Estimated by a model fitted to DFT

α-Ga(001) on top of CrB-type TaB(001) by surrogate r²SCAN+rVV10 -> interfacial work of separation 3.05 J/m^2
fcc Cu(110) on top of rhombohedral AlF3(01-12) by surrogate r²SCAN+rVV10 (remark: this method failed a lab check: work of separation) -> interfacial work of separation 0.44 J/m^2